We used a machine-learned model to estimate what the named method would give for every value below; these are not calculations or measurements. Some random noise has been added.

With ML-DFT (r2SCAN), the interface segregation energy (referenced to the dopant inside the semiconductor, negative if the best interface site attracts it) for substitutional Sn on the Si site sitting between the SrGe film and the Si(110) surface (remark: an idealized interface) is -0.6 eV.
Turning to interstitial Zr at the Si(111) face beneath a layer of HfH₂ (remark: an idealized interface), the ML-DFT (r2SCAN) dopant segregation energy amounts to about -2.48 eV.
Turning to the Cl interstitial at the interface that Si(111) forms with Zr₅Ge₃ (remark: an idealized interface), the ML-DFT (r2SCAN) segregation energy (energy change on moving the dopant from inside the semiconductor to its most stable interface site) amounts to about -4.06 eV.
ML-DFT (r2SCAN) puts the best-site segregation energy for F at an interstitial site at the plane of contact between Ca₂N (relaxed from COD 2200084) and Si(111) (remark: an idealized interface) at about -4.37 eV.
Estimated segregation energy per dopant atom for an interface between TiRh₃ and Si(100) containing a single Se atom replacing Si (remark: an idealized interface) (ML-DFT (r2SCAN)): about -2.03 eV.
The short answer is that the ML-DFT (r2SCAN) segregation energy (negative when the best interface site is more stable than a site inside the semiconductor) for N substituting for Si at the Si(100) face beneath a layer of Pt₅Ga₃ (remark: an idealized interface) is about -2.5 eV.
